Estimates from a network trained on simulations for possibly hypothetical materials.

ML-r2SCAN gives RaTiO3 (space group R3m) (temperature: 300) an isotropic average of the lattice thermal conductivity tensor at 300 K without isotopic disorder (phonon Boltzmann equation, r2SCAN meta-GGA) of 7 W m-1 K-1.